Estimated by a model fitted to DFT

[ML-HSE06] hexagonal GaN, one Hf atom in place of a host Ga atom and Li occupying one Ga site on neighbouring sites: binding energy of the 0 complex = 0.75 eV
[ML-HSE06] monoclinic HfO2, Be_Hf-S_O pair: binding energy (attraction positive) for Be_Hf(0) + S_O(+6) → Be_Hf–S_O(+6) = 4.98 eV
[surrogate HSE06] 4H-SiC, complex of Be replacing a Si atom and a H atom occupying a C site: stabilization energy of the pair in Be_Si(-1) + H_C(0) → Be_Si–H_C(-1) = 1.76 eV
[ML-predicted HSE06] zincite (ZnO), Na on Zn's site next to Nb on Zn's site: binding energy evaluated at mid-gap = 1.47 eV
[ML-estimated HSE06] α-Al2O3, single F interstitial and As at a site normally held by Al side by side: binding energy of the pair in charge state -1 = 0.48 eV
[ML-estimated HSE06] cubic diamond (C), Ga on C's site next to interstitial H: binding energy (attraction positive) for Ga_C(-1) + H_i(0) → Ga_C–H_i(-1) = -0.26 eV
[ML-HSE06] hexagonal La2O3, Sc_La-Sr_La complex: binding energy (positive if they attract) (between neutral defects) = 0.4 eV
[estimated HSE06] quartz-type GeO2, Be on Ge's site next to Sc on Ge's site: binding energy associated with Be_Ge(-1) + Sc_Ge(-1) → Be_Ge–Sc_Ge(-2) = 0.07 eV
[estimated HSE06] zinc-blende GaAs, one Na atom in place of a host Ga atom and the Fe_i defect on neighbouring sites: neutral binding energy = 1.55 eV
[estimated HSE06] cubic In2O3, complex of Ba at an In site and F substituting for O: binding energy of the 0 complex = 0.83 eV
[ML-estimated HSE06] hafnon (HfSiO4), 1NN complex of substitutional Zn on the Hf site with a single Si vacancy: binding energy (positive if they attract) (Zn_Hf(0) + v_Si(0) → Zn_Hf–v_Si(0)) = 1.39 eV
[ML-estimated HSE06] monoclinic ZrO2, substitutional Al on the Zr site as a nearest neighbour of one W atom in place of a host Zr atom: binding energy (positive if they attract) (Al_Zr(-1) + W_Zr(-1) → Al_Zr–W_Zr(-2)) = -0.07 eV